Estimates for ideal, clean interfaces

| Formula | Theory | Remark | Ideal work of separation [J/m²] |
|---|---|---|---|
| film of Ta$_2$GaC(0001) [P6$_3$/mmc] on NbIr(100) [P4/mmm] | ML-r2SCAN+rVV10 | - | 5.82 |
| film of Ga(111) [Cmce] on Sr$_2$GeSe$_4$(010) [Ama2] | ML-r2SCAN+rVV10 | this method failed a lab check: work of separation | 0.71 |
| film of Ge(110) [Fd-3m] on BaTe$_2$(112) [I4/mcm] | ML-r2SCAN+rVV10 | - | 0.88 |
| film of Cu(110) [Fm-3m] on Rb$_2$SnCl$_6$(111) [Fm-3m] | ML-r2SCAN+rVV10 | this method failed a lab check: work of separation | 1.03 |